Approximate values: calculated results with some random noise added.

Q: What is the approximate r2SCAN+rVV10 with HSE06 band edges ΔE_v (GaS relative to MoTeS) for MoTeS on GaS (remark: this method failed a lab check: barrier for holes)? A: -0.39 eV.
The approximate r2SCAN+rVV10 with HSE06 band edges ΔE_v (MoSeTe relative to PtS2) for 1L-PtS2/1L-MoSeTe (remark: this method failed a lab check: barrier for holes) is 2.39 eV.
According to approximate r2SCAN+rVV10 with HSE06 band edges, the ΔE_v (WSeS relative to PtSSe) for 1L-PtSSe/1L-WSeS (remark: this method failed a lab check: barrier for holes) equals about 0.2 eV.
At the approximate r2SCAN+rVV10 with HSE06 band edges level, the ΔE_v (ZrS2 relative to WTeSe) for 1L-WTeSe/1L-ZrS2 (remark: this method failed a lab check: barrier for holes) is about -1.63 eV.
Approximate r2SCAN+rVV10 with HSE06 band edges ΔE_v (InSe relative to Bi2Te3) for 1L-Bi2Te3/1L-InSe (remark: this method failed a lab check: barrier for holes): about -1.1 eV.
With the approximate r2SCAN+rVV10 with HSE06 band edges functional, the ΔE_v (ZrS3 relative to SiH) for 1L-SiH/1L-ZrS3 (remark: this method failed a lab check: barrier for holes) works out to -1.09 eV.
The approximate r2SCAN+rVV10 with HSE06 band edges data give the ΔE_v (LaOCl relative to BiOCl) for 1L-BiOCl/1L-LaOCl (remark: this method failed a lab check: barrier for holes) as about -0.02 eV.
According to approximate r2SCAN+rVV10 with HSE06 band edges, the ΔE_v (MoS2 relative to CaI2) for 1L-CaI2/1L-MoS2 (remark: this method failed a lab check: barrier for holes) equals about 0.93 eV.
Approximate r2SCAN+rVV10 with HSE06 band edges puts the ΔE_v (GeSe relative to MoTe2) for 1L-MoTe2/1L-GeSe (remark: this method failed a lab check: barrier for holes) at about -0.59 eV.
In the case of 1L-BiOBr/1L-GaS (remark: this method failed a lab check: barrier for holes), the ΔE_v (GaS relative to BiOBr) from approximate r2SCAN+rVV10 with HSE06 band edges is 1.21 eV.
For 1L-WSi2N4/1L-PtS2 (remark: this method failed a lab check: barrier for holes), the ΔE_v (PtS2 relative to WSi2N4) expected from approximate r2SCAN+rVV10 with HSE06 band edges is about -1.46 eV.
With the approximate r2SCAN+rVV10 with HSE06 band edges functional, the ΔE_v (WSTe relative to MoSi2N4) for 1L-MoSi2N4/1L-WSTe (remark: this method failed a lab check: barrier for holes) works out to about 1.50 eV.
For reference, the approximate r2SCAN+rVV10 with HSE06 band edges ΔE_v (ZrSeS relative to Mo0.5W0.5Te2) for 1L-Mo0.5W0.5Te2/1L-ZrSeS (remark: unreliable, as it has next to no gap; this method failed a lab check: barrier for holes) is about -1.2 eV.
